formula	theory	interfacial distance [Å]
interface between Zn(0001) and Si-terminated Ti3SiC2(0001) (312 MAX type)	ML-r²SCAN+rVV10	2.21
interface between Au(111) and Y2O3(110) (bixbyite type)	ML-r²SCAN+rVV10	2.42
Fe(110) on Sn-ended Ti2SnC(0001) (211 MAX structure)	ML-r²SCAN+rVV10	2.26
Cu(001) on MoSi2(001) (molybdenum disilicide structure)	ML-r²SCAN+rVV10	1.74